Surrogate-model predictions for real and hypothetical materials (not calculations)

We ran ML-HSE06+SOC on the junction between In0.25Ga0.75As0.0625P0.9375 and Al0.1875Ga0.8125As0.3125P0.6875 on In0.25Al0.75As(001) (remark: this method failed a lab check) and found that its ΔEc (Al0.1875Ga0.8125As0.3125P0.6875 relative to In0.25Ga0.75As0.0625P0.9375) is -0.1 eV.
When Mg2FeOsO6 in R3 is calculated with ML-r²SCAN+U (remark: without LO-TO splitting), the maximum zone-center phonon frequency (no LO-TO splitting) is 740 cm^-1.